Estimates, from a fitted model

# ML-estimated fundamental gap [electron-volts]; ML-estimated atomic volume [Å³]
ZrO0.06Se0.94Te: 0.43 27.0
AsBr₂Ce₃S₅: 2.3 25.6
LaCo$_{0.1}$Cu$_{0.9}$SO: 2.6 16.76
PtTl$_4$Br$_6$: 1.8 31.2
Zn1.1Ga0.72In1.08Ge0.1O4: 3.4 11.85
Li3Al0.9Ga0.1P2: 2.5 16.28
TaLaBa$_2$O$_6$: 4.5 16.06
Al$_{0.22}$Sb$_{1.78}$Te$_3$: 0.43 31.6
Ca2AlYSe5: 2.8 25.3
AgHoSe$_2$: 1.8 24.7
Si$_{0.01}$As$_{0.99}$PRu: 0.8 15.49
BaCu$_2$As$_{1.8}$P$_{0.2}$O$_8$: 2.6 13.59
LiIn(BrO3)4: 4.9 15.01
Ga$_2$Se$_{1.64}$Te$_{1.36}$: 1.6 28.2
AgMgP: 0.8 17.99
FeBi$_{0.98}$Mn$_{0.02}$TeO: 0.52 20.9
Ce₃CuGeS₇: 2.2 22.1
Cs$_3$Sb$_{0.2}$Bi$_{1.8}$Cl$_9$: 3.0 33.5
Sn$_3$AlNdO$_6$: 2.5 16.42
Sn$_2$SbS$_{1.6}$I$_3$O$_{0.4}$: 1.6 32.9
Ba0.68K0.32Fe2As2 (Fmmm): 0.31 20.7
Ba2Sr5BiSe3F11: 3.1 19.60
Cd$_3$Al$_3$RbGe$_2$O$_{12}$: 4.2 14.40
S$_{0.62}$Te$_{0.38}$: 1.7 26.8